Surrogate-model predictions

We ran ML-predicted HSE06 on a Hᵢ-Mo(Si) pair in hafnon (HfSiO₄) and found that its association energy (neutral defects, energy cost of separating the pair) is 2.49 eV.

We ran ML-HSE06 on As on C's site next to F on C's site in 4H-SiC [P63mc] and found that its association energy (Fermi energy at mid-gap, energy cost of separating the pair) is 0.61 eV.

We ran ML-HSE06 on a V(Ga)-Y(Ga) pair in zinc-blende GaAs [F-43m] (remark: shallow levels aren't counted) and found that its (0/−) defect level above the top of the valence band is 0.24 eV.

When a Hᵢ-Mo(Ge) pair in argutite (GeO₂) is calculated with ML-estimated HSE06, the association energy (neutral defects, energy cost of separating the pair) is 0.32 eV.

We ran ML-r2SCAN on interstitial S (Sᵢ) diffusion in monoclinic HfO₂ (net charge 0) and found that its migration barrier is 1.7 eV.

We ran surrogate HSE06 on Li on Si's site next to Li on Si's site in β-Si3N4 [P63/m] and found that its association energy (Fermi energy at the conduction band edge, energy cost of separating the pair) is -3.25 eV.

We ran ML-predicted HSE06 on Ag on Ca's site next to interstitial O in CaF2 [Fm-3m] and found that its association energy ((Ag(Ca)-Oᵢ)[0] from Ag(Ca)[0] + Oᵢ[0], energy cost of separating the pair) is 0.64 eV.

We ran ML-predicted HSE06 on a Ti(Ga)-Al(Zn) pair in indium gallium zinc oxide InGaZnO₄ [P2/m] (atomically ordered alloy) and found that its association energy (neutral defects, energy cost of separating the pair) is -0.28 eV.

We ran ML-estimated HSE06 on a Zr(In)-S(P) pair in cubic InP [F-43m] (remark: shallow levels aren't counted) and found that its (2+/0) defect level above the top of the valence band is 1.28 eV.

We ran ML-predicted HSE06 on a V(Al)-C(O) pair in sapphire (Al₂O₃) and found that its association energy ((C(O)-V(Al))[3+] from C(O)[3+] + V(Al)[0], energy cost of separating the pair) is 7.51 eV.

We ran surrogate HSE06 on an Oᵢ-Re(B) pair in hexagonal BN and found that its association energy (Fermi energy at the conduction band edge, energy cost of separating the pair) is 1.12 eV.

We ran surrogate HSE06 on vacancy-mediated Fe diffusion on the In sublattice in bixbyite In₂O₃ (singly negative) and found that its migration barrier is 2.32 eV.